junction between HgxCd1−xS (x = 0.3125) and InP, pseudomorphic on InP(001) by ML-HSE06 + spin-orbit coupling (remark: this method failed a lab check) → hole barrier from the first layer into the second -0.57 eV
junction between InxGa1−xAs (x = 0.6875) and InxGa1−xAs (x = 0.5625), pseudomorphic on InP(001) by ML-HSE06 + spin-orbit coupling (remark: this method failed a lab check) → hole barrier from the first layer into the second 0.04 eV